Properties predicted by machine learning for known or invented materials (not first-principles results).

ML-r²SCAN+U predicts that YVW2O8 (P2/c) has a ΔE to next VB (same spin) of 0.02 eV.

ML-r2SCAN meta-GGA predicts that ErMoO$_{4}$F (#14) has a ΔE to next VB (same spin) of 0.00 eV.

ML-r²SCAN+rVV10 predicts that C$_{16}$H$_{12}$Cl$_{2}$MnNb$_{8}$ (#2) has a ΔE to next VB (same spin) of 0.11 eV.

ML-r²SCAN+U predicts that CaCr2In2F11 (P-1) has a ΔE to next VB (same spin) of 0.60 eV.

ML-r²SCAN+rVV10 gives Rb$_{2}$EuMgSb$_{2}$ (#115) a ΔE to next VB (same spin) of 0.00 eV.

ML-r²SCAN+U gives CaFe2(AsS4)2(SH) (Pbam) a ΔE to next VB (same spin) of 0.00 eV.

ML-r²SCAN+U predicts that AgCo$_{3}$(HPS$_{4}$)$_{2}$(PS$_{4}$) (#15) has a ΔE to next VB (same spin) of 0.01 eV.

ML-r²SCAN+U predicts that Eu2Ge3PbF18 (P-4) has a ΔE to next VB (same spin) of 0.00 eV.

ML-r²SCAN+U gives LiZnFe$_{2}$(PO$_{4}$)$_{3}$ (#19) a ΔE to next VB (same spin) of 0.00 eV.

ML-r²SCAN+rVV10 predicts that C$_{4}$H$_{4}$CoBr$_{2}$O$_{10}$V$_{4}$ (#11) has a ΔE to next VB (same spin) of 0.01 eV.

ML-r²SCAN+U predicts that BaCaMn2O5 (P4/mmm) has a ΔE to next VB (same spin) of 0.00 eV.

ML-r²SCAN+rVV10 gives SrReBr6 (R-3) a ΔE to next VB (same spin) of 0.02 eV.

ML-r²SCAN+U+rVV10 predicts that Mn5SnCl12 (C2/m) has a ΔE to next VB (same spin) of 0.15 eV.

ML-r2SCAN meta-GGA gives Ba2SnIrO6 (P21/c) a ΔE to next VB (same spin) of 0.01 eV.

ML-r²SCAN+U gives Ag$_{4}$NiTeO$_{6}$ (#5) a ΔE to next VB (same spin) of 0.06 eV.

ML-r²SCAN+U gives BaCo2(NbO4)2 (P-1) a ΔE to next VB (same spin) of 0.02 eV.

ML-r²SCAN+U predicts that Li$_{3}$Ni$_{2}$F$_{7}$ (#36) has a ΔE to next VB (same spin) of 0.00 eV.

ML-r²SCAN+rVV10 gives Tl$_{2}$OsBr$_{6}$ (#139) a ΔE to next VB (same spin) of 0.45 eV.

ML-r²SCAN+rVV10 predicts that KPuCl6 (P-1) has a ΔE to next VB (same spin) of 0.09 eV.

ML-r²SCAN+U predicts that Na$_{2}$TlVF$_{6}$ (#166) has a ΔE to next VB (same spin) of 0.01 eV.

ML-r2SCAN meta-GGA predicts that monoclinic Ba$_{2}$CuSi$_{2}$O$_{7}$ has a ΔE to next VB (same spin) of 0.03 eV.

ML-r²SCAN+U predicts that FeWInO$_{6}$ (#102) has a ΔE to next VB (same spin) of 0.10 eV.

ML-r²SCAN+U+rVV10 predicts that Rb$_{3}$Na$_{3}$MnBr$_{8}$ (#15) has a ΔE to next VB (same spin) of 0.01 eV.

ML-r²SCAN+U predicts that Cs$_{4}$MnCl$_{6}$ (#167) has a ΔE to next VB (same spin) of 0.00 eV.

ML-r²SCAN+U predicts that Cs2RbMnF6 (Fm-3m) has a ΔE to next VB (same spin) of 1.77 eV.

ML-r2SCAN meta-GGA predicts that RbPuSnO$_{6}$ (#74) has a ΔE to next VB (same spin) of 0.03 eV.

ML-r²SCAN+U gives TlCoMoCl$_{6}$F$_{4}$ (#12) a ΔE to next VB (same spin) of 0.11 eV.

ML-r²SCAN+rVV10 gives Rb$_{3}$CeY$_{2}$S$_{6}$ (#12) a ΔE to next VB (same spin) of 2.10 eV.

ML-r²SCAN+U gives SrLu$_{2}$NiTe$_{5}$ (#62) a ΔE to next VB (same spin) of 0.01 eV.

ML-r2SCAN meta-GGA predicts that Ba$_{2}$TlRuO$_{6}$ (#166) has a ΔE to next VB (same spin) of 0.02 eV.

ML-r²SCAN+U+rVV10 predicts that Mg30ZnVO32 (P4/mmm) has a ΔE to next VB (same spin) of 0.01 eV.

ML-r²SCAN+U gives Ni8Mn5Hf3O24 (P4/mmm) a ΔE to next VB (same spin) of 0.01 eV.